Machine-learning estimates, not calculations

SrPd5(10-10) [P6/mmm] covered by NbAs(001) [I4_1md] by estimated r2SCAN+rVV10 -> interface separation energy 4.65 J m⁻²
AgScO2(01-12) [R-3m] covered by NbTe2(10-1) [C2/m] by estimated r2SCAN+rVV10 (remark: this method failed a lab check: work of separation) -> interface separation energy 0.31 J m⁻²
ScAl3(100) [Pm-3m] covered by LaMg(110) [Pm-3m] by estimated r2SCAN+rVV10 -> interface separation energy 2.28 J m⁻²
PtAs2(100) [Pa-3] covered by ThSe(100) [Fm-3m] by estimated r2SCAN+rVV10 (remark: this method failed a lab check: work of separation) -> interface separation energy 2.33 J m⁻²